According to ML-r²SCAN + SOC, LuBeGa3H14 (space group P2/m) has a conduction spin splitting coefficient α of 0.0000 eV Å.